* NiSi2(110)/monolayer WSi2N4 contact: ML-r2SCAN+rVV10 with HSE06 band edges (remark: this method failed a lab check) electron barrier 1.58 eV
* Pb(111)/monolayer MoSi2N4 contact: ML-r2SCAN+rVV10 with HSE06 band edges (remark: this method failed a lab check) electron barrier 0.11 eV
* TiTe2/monolayer SnSe2 contact: ML-r2SCAN+rVV10 with HSE06 band edges (remark: this method failed a lab check) electron barrier 0.21 eV
* Rh(100)/monolayer GaS contact: ML-r2SCAN+rVV10 with HSE06 band edges (remark: this method failed a lab check) electron barrier 1.05 eV
* Pb(111)/monolayer HfS2 contact: ML-r2SCAN+rVV10 with HSE06 band edges (remark: this method failed a lab check) electron barrier 0.25 eV
* Ta(110)/monolayer WSi2N4 contact: ML-r2SCAN+rVV10 with HSE06 band edges (remark: this method failed a lab check) electron barrier 1.29 eV
* Ir(110)/monolayer PtS2 contact: ML-r2SCAN+rVV10 with HSE06 band edges (remark: this method failed a lab check) electron barrier 1.27 eV
* IrTe2/monolayer PtSe2 contact: ML-r2SCAN+rVV10 with HSE06 band edges (remark: this method failed a lab check) electron barrier 0.81 eV